Calculated results with some random noise added

With approximate hybrid DFT (HSE06), we obtain for Ga on Si's site next to a vacancy of Si in diamond cubic Si (Fd-3m) an E_bind (positive means attraction) for (Ga(Si)-V(Si))⁺ from Ga(Si)⁻ + V(Si)²⁺ of 1.88 eV.
With approximate hybrid DFT (HSE06), we obtain for a complex of a F atom occupying an O lattice site and a Zr atom occupying an Al lattice site in α-Al2O3 (R-3c) (remark: some electrons of F_O–Zr_Al(-3) may be the host's own) an E_bind (positive means attraction) for (F(O)-Zr(Al))³⁻ from F(O)⁻ + Zr(Al)⁻ + e⁻ of 2.43 eV.
With approximate hybrid DFT (HSE06), we obtain for Zn on Ga's site next to a vacancy of In in CuAu-I ordered InGaAs2 (P-4m2) (an ordered alloy) (remark: Zn_Ga–v_In(0) can rearrange into a lower defect; the host may rearrange around Zn_Ga–v_In(0); v_In can rearrange into a lower defect) an E_bind (positive means attraction) for Fermi level at the conduction band minimum of 0 eV.
With approximate hybrid DFT (HSE06), we obtain for Si on Hf's site next to interstitial Cu in monoclinic HfO2 (P21/c) an E_bind (positive means attraction) for (Si(Hf)-Cu(i))⁰ from Si(Hf)⁻ + Cu(i)⁺ of 1.5 eV.
With approximate hybrid DFT (HSE06), we obtain for a complex of a F atom occupying an O lattice site and a W atom occupying a Hf lattice site in ordered Hf0.5Zr0.5O2 (Pc) (atomically ordered alloy) an E_bind (positive means attraction) for (F(O)-W(Hf))⁺ from F(O)⁺ + W(Hf)⁰ of -0.04 eV.
Calculations on a complex of substitutional B and substitutional Sb in diamond-cubic Ge (Fd-3m) with approximate hybrid DFT (HSE06) yield an E_bind (positive means attraction) for neutral defects of 1.14 eV.
Calculations on a complex of an Al atom occupying a La lattice site and an O self-interstitial in hexagonal La2O3 (P-3m1) with approximate hybrid DFT (HSE06) yield an E_bind (positive means attraction) for neutral defects of -0.04 eV.
With approximate hybrid DFT (HSE06), we obtain for a complex of a N atom occupying an O lattice site and a Sr atom occupying a Zr lattice site in monoclinic ZrO2 (P2_1/c) (remark: N_O–Sr_Zr(0) has rearranged away from the named sites; the host may rearrange around N_O–Sr_Zr(0)) an E_bind (positive means attraction) for (N(O)-Sr(Zr))⁰ from N(O)²⁺ + Sr(Zr)²⁻ of 0.85 eV.
With approximate hybrid DFT (HSE06), we obtain for a complex of an O atom occupying an As lattice site and a vacancy on the As sublattice in zincblende AlAs (F-43m) (remark: the host may rearrange around O_As–v_As(0); O_As–v_As can rearrange into a lower defect) an E_bind (positive means attraction) for (O(As)-V(As))⁰ from O(As)⁺ + V(As)⁻ of 1.45 eV.
Calculations on a vacancy of Ga next to a vacancy of O in β-Ga2O3 (C2/m) with approximate hybrid DFT (HSE06) (remark: v_Ga–v_O can rearrange into a lower defect; v_Ga can rearrange into a lower defect) yield an E_bind (positive means attraction) for neutral defects of 5.63 eV.
Calculations on a complex of an Al atom occupying a Ga lattice site and an As atom occupying a N lattice site in hexagonal GaN with approximate hybrid DFT (HSE06) yield an E_bind (positive means attraction) for (Al(Ga)-As(N))⁰ from Al(Ga)⁰ + As(N)⁰ of -0.11 eV.
With approximate hybrid DFT (HSE06), we obtain for Sc on Al's site next to Sc on Al's site in wurtzite AlN (P63mc) an E_bind (positive means attraction) for Fermi level at the valence band maximum of 0.33 eV.
With approximate hybrid DFT (HSE06), we obtain for a complex of a Se atom occupying a S lattice site and a vacancy on the S sublattice in 2H-MoS2 (P6_3/mmc) an E_bind (positive means attraction) for neutral defects of -0.3 eV.
Calculations on S on O's site next to Sn on Si's site in alpha-quartz SiO2 (P3221) with approximate hybrid DFT (HSE06) (remark: the host may rearrange around S_O–Sn_Si(-1)) yield an E_bind (positive means attraction) for (S(O)-Sn(Si))⁻ from S(O)⁰ + Sn(Si)⁻ of 0.68 eV.
Calculations on a complex of a vacancy on the Be sublattice and H in an interstitial position in wurtzite BeO with approximate hybrid DFT (HSE06) yield an E_bind (positive means attraction) for (V(Be)-H(i))³⁻ from V(Be)²⁻ + H(i)⁻ of -1.35 eV.
Calculations on a complex of a F atom occupying an O lattice site and a N atom occupying an O lattice site in ZrSiO4 (I4_1/amd) with approximate hybrid DFT (HSE06) (remark: F_O–N_O(+5) may not be converged; the host may rearrange around F_O–N_O(+5); the host may rearrange around N_O(+4)) yield an E_bind (positive means attraction) for (F(O)-N(O))⁵⁺ from F(O)⁺ + N(O)⁴⁺ of -1.04 eV.
Calculations on a complex of a Mg atom occupying a Zn lattice site and a vacancy on the In sublattice in InGaZnO4 (P2/m) (atomically ordered alloy) with approximate hybrid DFT (HSE06) (remark: the host may rearrange around Mg_Zn–v_In(0); Mg_Zn–v_In can rearrange into a lower defect; the host may rearrange around v_In(0)) yield an E_bind (positive means attraction) for (Mg(Zn)-V(In))⁰ from Mg(Zn)⁰ + V(In)⁰ of -0.22 eV.
Calculations on a complex of a Hf atom occupying a Si lattice site and a Mg atom occupying a Si lattice site in beta-Si3N4 with approximate hybrid DFT (HSE06) yield an E_bind (positive means attraction) for (Hf(Si)-Mg(Si))⁻ from Hf(Si)⁰ + Mg(Si)⁻ of 0.36 eV.
With approximate hybrid DFT (HSE06), we obtain for F on O's site next to Ti on Hf's site in HfSiO4 (I41/amd) an E_bind (positive means attraction) for (F(O)-Ti(Hf))⁺ from F(O)⁺ + Ti(Hf)⁰ of 0.7 eV.
Calculations on a complex of a Mg atom occupying a Cu lattice site and a vacancy on the Cu sublattice in cuprite Cu2O with approximate hybrid DFT (HSE06) yield an E_bind (positive means attraction) for (Mg(Cu)-V(Cu))⁰ from Mg(Cu)⁺ + V(Cu)⁻ of 2.13 eV.
With approximate hybrid DFT (HSE06), we obtain for Se on As's site next to Zn on Ga's site in zinc-blende GaAs (F-43m) an E_bind (positive means attraction) for Fermi level in the middle of the gap of 0.54 eV.
With approximate hybrid DFT (HSE06), we obtain for a complex of a vacancy on the O sublattice and a vacancy on the O sublattice in wurtzite ZnO an E_bind (positive means attraction) for neutral defects of -0.32 eV.
With approximate hybrid DFT (HSE06), we obtain for a complex of a F atom occupying an O lattice site and a Hf atom occupying a Ge lattice site in α-quartz GeO2 an E_bind (positive means attraction) for neutral defects of 0.44 eV.
With approximate hybrid DFT (HSE06), we obtain for a complex of a Zn atom occupying an In lattice site and a Zn atom occupying an In lattice site in c-In2O3 (remark: the host may rearrange around Zn_In–Zn_In(+1); the host may rearrange around Zn_In(+1)) an E_bind (positive means attraction) for (Zn(In)-Zn(In))⁺ from Zn(In)⁰ + Zn(In)⁺ of 0.9 eV.